Estimates, from a fitted model

For each compound: ML-estimated band gap [eV]; ML-estimated compression modulus [GPa]; ML-estimated heat of formation [eV/atom]; ML-estimated static dielectric constant
Zn₉Pr₂P₈ is 0.56 73 -0.64 21.1
Ga₅AgO₈ is 3.62 167 -2.0 10.5
Ca0.15Sr0.85TiSiO5 (C2/c) is 3.60 119 -3.3 63
Ba₅In₄Se₁₀ is 2.04 35.8 -1.5 12.8
CsInTe2I4 is 1.65 11.4 -0.69 10.8
Cd₁₀P₆O₂₅ is 4.37 73 -2.1 9.3
MoTiLi₂O₆ is 3.18 92 -2.5 24.1
SnAl₈Sb₃Cl₃O₄ is 1.98 43.5 -1.5 13.9
PdS0.15Se1.85 is 0.63 42.5 -0.27 17.7
In₀.₅₃Ga₀.₃₇Al₀.₀₉₄Ge₀.₀₀₆As is 0.94 66 -0.35 14.0
SbO₂F₀.₈Cl₀.₂ is 3.38 56 -1.7 10.8
Li₂MgGeSe₄ is 2.34 37.9 -1.0 8.1
LaMn₀.₈Cu₀.₂AsO is 0.80 79 -2.1 21.9
KFeP4O12 is 3.09 45.1 -2.4 6.9
FeSe₂N₂O₂ is 2.20 25.1 -0.28 7.5
Al2AgS0.1Se3.4 is 2.85 49.1 -0.9 8.1